Output of a DFT surrogate for known or invented materials (not calculations).

crystal, symmetry, theory, 33 component of the elastic stiffness tensor in Voigt notation [GPa]
ScTi2In6Pd5Rh9, #156, ML-r²SCAN, 269
V7Pt, #166, ML-r²SCAN, 318
La2Pd3CuZn4, #115, ML-r²SCAN, 112
Hf4Si2CN, P2/m, ML-r²SCAN, 309
Pt3Ni, I4/mmm, ML-r²SCAN, 327
LuOsZr4, #55, ML-r²SCAN, 160
Mn2Zn2InGe2Pd9, #1, ML-r²SCAN, 199
Co4Se3, #166, ML-r2SCAN+rVV10, 75